Approximate values from a learned model (not simulated directly):

Cs3Y(PO4)2 in P21, #4, substitutional Gd on the Y site, in the growth regime where the defect forms most readily / ML-r2SCAN with HSE06 band edges (remark: further charges may be stable) / formation energy (E_F = E_g/2) -0.40 eV
orthorhombic BaGeO3, substitutional Al on the Ge site, in the growth regime where the defect forms most readily / ML-r2SCAN with HSE06 band edges (remark: further charges may be stable) / formation energy (E_F = E_g/2) 0.78 eV
Ga2Se3 in Cc, #9, substitutional Zn on the Ga site, in the growth regime where the defect forms most readily / ML-r2SCAN with HSE06 band edges (remark: further charges may be stable) / formation energy (E_F = E_g/2) 0.18 eV
CuScO2 in R-3m, #166, substitutional N on the O site / an ML model of the study of a defect (r2SCAN, against HSE06's band edges, with one trapped carrier's self-interaction removed) (remark: further charges may be stable) / E_form (mid-gap Fermi level, growth conditions favoring the defect) 3.20 eV
Li3Ag2AuGa6O12 in C2/m, Zn on Ga's site / an ML model of the study of a defect (r2SCAN, against HSE06's band edges) (remark: further charges may be stable) / E_form (mid-gap Fermi level, growth conditions favoring the defect) -0.21 eV
La3CuGeSe7 in P63, #173, substitutional N on the Se site, in the growth regime where the defect forms most readily / ML-r2SCAN+rVV10 with HSE06 band edges (remark: further charges may be stable) / formation energy (E_F = E_g/2) 2.27 eV
AgAl5S8 in Pmma, Pm on Ag's site, in the growth that favours it most / ML-r2SCAN+rVV10 with HSE06 band edges (remark: further charges may be stable) / formation energy (E_F = E_g/2) 2.15 eV
CoAs3 in Im-3, Ge on As's site, in the growth that favours it most / ML-r2SCAN with HSE06 band edges (remark: further charges may be stable) / formation energy (E_F = E_g/2) -0.37 eV